Neural-network predictions for materials that may not exist:

Q: What does ML-DFT (r2SCAN) give for ScRhIrSn in I-4m2?
A: The cohesive energy (E_coh) is 5.84 eV atom⁻¹.

Task: estimate the ML-DFT (r2SCAN) result for Ta6C3N in Immm, #71.
Answer: cohesive energy (E_coh) 7.95 eV atom⁻¹

Task: estimate the ML-DFT (r2SCAN) result for Zn2Mg in P4/nmm, #129.
Answer: cohesive energy (E_coh) 1.67 eV atom⁻¹

Task: estimate the ML-DFT (r2SCAN) result for CuPt14Sb in P-6m2, #187.
Answer: cohesive energy (E_coh) 5.38 eV atom⁻¹

Q: What does ML-DFT (r2SCAN) give for InWAs in P4/nmm, #129?
A: The cohesive energy (E_coh) is 4.31 eV atom⁻¹.

Q: What does ML-DFT (r2SCAN) give for Zr3Ti2MoC6 in P-6m2?
A: The cohesive energy (E_coh) is 7.25 eV atom⁻¹.

Q: What does ML-DFT (r2SCAN) give for Ru6Zr2Mg3Hf2O26 in P-1, #2?
A: The cohesive energy (E_coh) is 5.76 eV atom⁻¹.

Task: estimate the ML-DFT (r2SCAN) result for Pt12GdB6 in R-3m, #166.
Answer: cohesive energy (E_coh) 6.23 eV atom⁻¹

Q: What does ML-DFT (r2SCAN) give for Pd3CaO4 in Pm-3n, #223?
A: The cohesive energy (E_coh) is 4.60 eV atom⁻¹.

Task: estimate the ML-DFT (r2SCAN) result for LaRh4Ge6 in I-42m.
Answer: cohesive energy (E_coh) 5.05 eV atom⁻¹

Task: estimate the ML-DFT (r2SCAN) result for Zn4La3P4O2 in I4/mmm, #139.
Answer: cohesive energy (E_coh) 4.39 eV atom⁻¹

Task: estimate the ML-DFT (r2SCAN) result for Pt9ZrY2 in P63/mmc, #194.
Answer: cohesive energy (E_coh) 6.46 eV atom⁻¹

Task: estimate the ML-r²SCAN+rVV10 result for PbRbI2Br in P21/m, #11.
Answer: cohesive energy (E_coh) 2.84 eV atom⁻¹

Task: estimate the ML-DFT (r2SCAN) result for ordered Hf0.1Ti0.5Zr0.4 in P4/mmm, #123.
Answer: cohesive energy (E_coh) 5.21 eV atom⁻¹

Task: estimate the ML-DFT (r2SCAN) result for Os2GaZn3 in Fmmm.
Answer: cohesive energy (E_coh) 3.80 eV atom⁻¹

Q: What does ML-DFT (r2SCAN) give for CuRh4Ag4 in R-3m, #166?
A: The cohesive energy (E_coh) is 3.99 eV atom⁻¹.

Q: What does ML-DFT (r2SCAN) give for AlLi2Ge3 in Pmmn, #59?
A: The cohesive energy (E_coh) is 3.26 eV atom⁻¹.

Task: estimate the ML-DFT (r2SCAN) result for In3OsSc3Si2 in P-62m, #189.
Answer: cohesive energy (E_coh) 4.58 eV atom⁻¹

Task: estimate the ML-DFT (r2SCAN) result for Zr7Se8 in Fm-3m.
Answer: cohesive energy (E_coh) 5.41 eV atom⁻¹

Task: estimate the ML-DFT (r2SCAN) result for Cu8Mg3As7 in F-43m, #216.
Answer: cohesive energy (E_coh) 3.28 eV atom⁻¹

Q: What does ML-DFT (r2SCAN) give for Ba3CaZn11Au5 in C2/m?
A: The cohesive energy (E_coh) is 2.44 eV atom⁻¹.

Q: What does ML-DFT (r2SCAN) give for K2As4S7 in C2/c, #15?
A: The cohesive energy (E_coh) is 3.15 eV atom⁻¹.

Q: What does ML-DFT (r2SCAN) give for LaCe3Sc2N6 in C2/m?
A: The cohesive energy (E_coh) is 6.14 eV atom⁻¹.

Task: estimate the ML-DFT (r2SCAN) result for ordered Mg0.75Zn0.25O in I-42m, #121.
Answer: cohesive energy (E_coh) 4.79 eV atom⁻¹